# Learned estimates of DFT results (not first-principles results)

CoTiMg2LiKO8 in C2/c by ML-DFT (r2SCAN) -> Frohlich constant for electrons 4.8
Pd2Si (0001)–Au (001) interface by ML-r2SCAN+rVV10 -> metal–substrate distance 1.86 Å
titanium cadmium arsenide Ti6CdAs2 in P4/mmm by ML-DFT (r2SCAN) -> density of states at the Fermi level 0.652 per eV per atom
NbTiCSb in P-6m2 by ML-DFT (r2SCAN) -> negative of the ratio of the real to the imaginary part of the permittivity at 633 nm 0.14